Surrogate-model predictions

ML-predicted DFT-HSE06 run on In1 P1, Ga atom occupying a P lattice site adjacent to a vanadium interstitial finished: association energy for (Ga_P-vanadium_i)[−1] from Ga_P[−2] + vanadium_i[+1] (isolated defects minus complex) = 1.3 eV
ML-estimated DFT-HSE06 run on Ga1 N1, Hf-W pair (Hf_Ga–W_Ga) finished: association energy for (Hf_Ga-W_Ga)[0] from Hf_Ga[+1] + W_Ga[0] + e⁻ (isolated defects minus complex) = 0.41 eV